A machine-learned model estimated all of the following values to approximate the stated functional; they are not calculations or measurements. Some random noise has been added.

The ML-r2SCAN number for the dopant segregation energy (best interface site relative to the semiconductor interior, negative if the interface is preferred) of a single Zn atom replacing Si in the interfacial region of Sb/SiGe(110) (remark: an idealized interface) is -0.62 eV.
This section concerns Be at a site normally held by Ge in the interfacial region of Nb/Ge(111) (remark: an idealized interface), whose segregation energy (best interface site versus semiconductor bulk, negative values favour pile-up) in ML-r2SCAN is -1.2 eV.
The ML-r2SCAN data give the best-site segregation energy (interface minus semiconductor interior) for an interstitial Zr atom at the interface of NbIr (relaxed from COD 2310164) on Si(110) (remark: an idealized interface) as -2.7 eV.
With the ML-r2SCAN functional, the interfacial segregation energy (energy at the preferred interface site, taking the semiconductor interior as zero) for the Ti/SiGe(001) heterointerface hosting one Zn atom in an interstitial position (remark: an idealized interface) works out to -2.0 eV.
With exchange and correlation described by ML-r2SCAN, the segregation energy per atom (most stable interface position minus a position inside the semiconductor) for a single Cr interstitial at the interface that Si(110) forms with Pt2Si (remark: an idealized interface) is -1.3 eV.
The interfacial segregation energy (energy at the preferred interface site, taking the semiconductor interior as zero) for Ga on the Si sublattice at the SiGe(001) face beneath a layer of Hf5Ga3 (remark: an idealized interface), according to ML-r2SCAN, is about -0.91 eV.
For an extra Zn atom between lattice sites at the junction of Au and SiGe(001) (remark: an idealized interface), the ML-r2SCAN interface segregation energy (lowest-energy interface site minus semiconductor bulk site) is -2.7 eV.
In the case of a single Be atom replacing Si at the boundary between Si(110) and a film of Ti (remark: an idealized interface), the dopant segregation energy from ML-r2SCAN is -1.57 eV.
In this work, the segregation energy (dopant energy at the best interface site minus that inside the semiconductor) for the Ti2In5/Si(001) heterointerface hosting a single Ru interstitial (remark: an idealized interface) at the ML-r2SCAN level is -2.2 eV.
The segregation energy (dopant energy at the best interface site minus that inside the semiconductor) that ML-r2SCAN assigns to substitutional Be placed at the a-La0.6Al0.4O1.5-on-Ge(001) interface (remark: an idealized interface; a learned potential made the glass) is -1.41 eV.
For one Sb atom in place of a host Si atom at an interface site in the Ni2B/Si(001) stack (remark: an idealized interface), ML-r2SCAN gives the best-site segregation energy (interface minus semiconductor interior) as about -0.23 eV.
Question: For S substituting for Ge at the buried interface of Hf2Cu (relaxed from COD 1524980)-covered Ge(001) (remark: an idealized interface), what is the bulk-to-interface segregation energy in ML-r2SCAN? Answer: about -2.9 eV.
Note that the ML-r2SCAN segregation energy (negative when the best interface site is more stable than a site inside the semiconductor) for interstitial S placed at the K (bcc)-on-Si(001) interface (remark: an idealized interface) is about -5.1 eV.
For a system consisting of substitutional Al at the interface of SiGe(001) with an overlayer of ZrSi2 (C49) (remark: an idealized interface), the ML-r2SCAN dopant segregation energy (best interface site relative to the semiconductor interior, negative if the interface is preferred) is about -0.7 eV.
Evaluating the interfacial segregation energy for an extra Hf atom between lattice sites located at the Si(111)/ScNiSi boundary (remark: an idealized interface) with ML-r2SCAN gives -0.62 eV.
For the interface segregation energy (referenced to the dopant inside the semiconductor, negative if the best interface site attracts it) for interstitial H in the interfacial region of ScNiSi (relaxed from COD 1523283)/Si(001) (remark: an idealized interface), the ML-r2SCAN value is about -0.6 eV.
